Q: What does ML-r2SCAN+rVV10 give for a two-layer TaMn₂Te₃ slab (remark: this method failed a lab check)?
A: The interfacial work of separation is 0.333 J/m².

Q: What does ML-r2SCAN+rVV10 give for a two-layer LiFeI₄ slab (remark: this method failed a lab check)?
A: The interfacial work of separation is 0.206 J/m².

Task: estimate the ML-r2SCAN+rVV10 result for a two-layer ZnAs₂O₄ slab (remark: this method failed a lab check).
Answer: interfacial work of separation 0.353 J/m²

Task: estimate the ML-r2SCAN+rVV10 result for a two-layer NaSnPO₃F(OH) slab (remark: this method failed a lab check).
Answer: interfacial work of separation 0.565 J/m²